Within ML-HSE06 hybrid DFT, CrN2O7 (#2) is found to have an estimated VBM–CBM gap of 2.45 eV.

Na2GaPuAu6 (#146) was studied in ML-HSE06 hybrid DFT, where its estimated VBM–CBM gap equals 0.00 eV.

Ca3Al3BH2N6 (#2) was studied in ML-HSE06 hybrid DFT, where its estimated VBM–CBM gap equals 3.96 eV.

Within ML-HSE06 hybrid DFT, Hf3SnS8 (#1) is found to have an estimated VBM–CBM gap of 1.48 eV.

Within ML-G0W0 with spin-orbit coupling, Zn16PbSn8Si7P32 (#81) is found to have an estimated VBM–CBM gap of 1.68 eV.

MnAuNbS4 (#156) was studied in ML-HSE06 hybrid DFT, where its estimated VBM–CBM gap equals 0.00 eV.

LiAg7Bi8Hf8Te32 (#42) was studied in ML-HSE06 hybrid DFT, where its estimated VBM–CBM gap equals 0.77 eV.

Within ML-HSE06 hybrid DFT, PbBi8Si7O28 (#8) is found to have an estimated VBM–CBM gap of 2.88 eV.

Cu2Mg3O5 (#12) was studied in ML-HSE06 hybrid DFT, where its estimated VBM–CBM gap equals 3.26 eV.

Within ML-HSE06 hybrid DFT, Ga48TiGe11O96 (C2/m) is found to have an estimated VBM–CBM gap of 4.17 eV.

Within ML-HSE06 hybrid DFT, Pd2Rh2Se3S3 (R-3c) is found to have an estimated VBM–CBM gap of 0.00 eV.

Within ML-HSE06+D3, PuOI2 (#194) is found to have an estimated VBM–CBM gap of 0.67 eV.

Within ML-HSE06 hybrid DFT, Sm2Cu4SnGe3 (#115) (remark: 4f levels left out) is found to have an estimated VBM–CBM gap of 0.00 eV.

Within ML-HSE06 hybrid DFT, SbPH10SN6 (Pccm) is found to have an estimated VBM–CBM gap of 4.34 eV.

Within ML-DD-RSH-CAM with spin-orbit coupling, La2ZrNb6Pb2O24 (C2/m) is found to have an estimated VBM–CBM gap of 3.69 eV.

BaCu2SnTe3S (#1) was studied in ML-HSE06 hybrid DFT, where its estimated VBM–CBM gap equals 1.03 eV.

Within ML-HSE06 hybrid DFT, ZnSrF4 (#8) is found to have an estimated VBM–CBM gap of 7.01 eV.

BaB2O8 (#15) was studied in ML-HSE06 hybrid DFT, where its estimated VBM–CBM gap equals 5.06 eV.

GaAlS2 (#2) was studied in ML-HSE06 hybrid DFT, where its estimated VBM–CBM gap equals 1.74 eV.

Within ML-G0W0 with spin-orbit coupling, Cd2Zn3Se3S2 (#4) is found to have an estimated VBM–CBM gap of 2.51 eV.

Ti4TeO11 (P-1) was studied in ML-HSE06 hybrid DFT, where its estimated VBM–CBM gap equals 3.70 eV.

Within ML-HSE06 hybrid DFT, KTmZrSe4 (#13) (remark: 4f levels left out) is found to have an estimated VBM–CBM gap of 1.87 eV.

VAlGeO6 (#163) was studied in ML-HSE06 hybrid DFT, where its estimated VBM–CBM gap equals 2.45 eV.

C4H9NO (#14) was studied in ML-HSE06 hybrid DFT, where its estimated VBM–CBM gap equals 6.70 eV.

Within ML-HSE06 hybrid DFT, SrAgMo2O8 (#2) is found to have an estimated VBM–CBM gap of 1.66 eV.

MgInF5 (C2/c) was studied in ML-HSE06 hybrid DFT, where its estimated VBM–CBM gap equals 6.98 eV.

Within ML-HSE06 hybrid DFT, Ba3MnNbSbRhO12 (#15) is found to have an estimated VBM–CBM gap of 1.58 eV.

Within ML-HSE06 hybrid DFT, CuMgGe3N5 (#14) is found to have an estimated VBM–CBM gap of 2.14 eV.

Within ML-HSE06 hybrid DFT, CsYMnBr6 (#149) is found to have an estimated VBM–CBM gap of 4.89 eV.

melilite-type Sr2MgGe2O7 was studied in ML-HSE06+D3, where its estimated VBM–CBM gap equals 5.53 eV.

Within ML-HSE06 hybrid DFT, K4Y3CeS8 (#166) is found to have an estimated VBM–CBM gap of 2.79 eV.

ScCd7Hf8F48 (#2) was studied in ML-PBE0, where its estimated VBM–CBM gap equals 1.58 eV.